Estimates, from a fitted model

# ML-estimated enthalpy of formation [eV/atom]; ML-estimated total thermal conductivity [W/(m K)]
germanium dichloride (R-3m), -0.9 1.7
Fe3As, -0.13 8
Pnma Mo7N3, -0.26 21
Pnma GdIr0.4Co0.6O2.968, -2.5 3.3
Bi2Zn3, -0.02 1.8
K3Y11, 0.00 6.4
hafnium tetrabromide, -1.6 0.9
Pt2MnGa, -0.61 33